{"formula": "monoclinic Sc7C5", "sg": "C2/m, #12", "case": "(010) face", "xc": "ML-RPBE", "adsorption energy of H by RPBE [eV]": -1.1}
{"formula": "hexagonal Sc3Zr2N", "sg": "P63/mmc, #194", "case": "(10-10) face", "xc": "ML-DFT-r2SCAN", "adsorption energy of CO by r2SCAN [eV]": -3.6}
{"formula": "TiCr2", "sg": "P-3m1", "case": "(10-12) surface", "xc": "ML-BEEF-vdW, on RPBE's structures", "adsorption energy of H by BEEF-vdW [eV]": -0.9}
{"formula": "rhombohedral MgSc5O8", "sg": "R-3m, #166", "case": "(11-20) face", "xc": "ML-DFT-r2SCAN", "adsorption energy of NH3 by r2SCAN [eV]": -1.4}
{"formula": "RbSiSe2", "sg": "P3121", "case": "(01-13) surface", "xc": "an ML model of the study of adsorption in HSE06 (starting from r²SCAN's structures)", "adsorption energy of Cl by HSE06 [eV]": -0.7}
{"formula": "trigonal Co6Sn2Si", "sg": "P312, #149", "case": "(0001) face", "xc": "ML-RPBE", "adsorption energy of O by RPBE [eV]": 0.3}
{"formula": "orthorhombic CoHO", "sg": "Pmn21, #31", "case": "(110) face", "xc": "an ML model of the study of adsorption in HSE06+D4 (starting from r²SCAN's structures)", "adsorption energy of H by HSE06+D4 [eV]": -0.1}
{"formula": "Mn5WCrC5", "sg": "Cm", "case": "(51-2) surface", "xc": "ML-DFT-r2SCAN", "adsorption energy of S by r2SCAN [eV]": -1.9}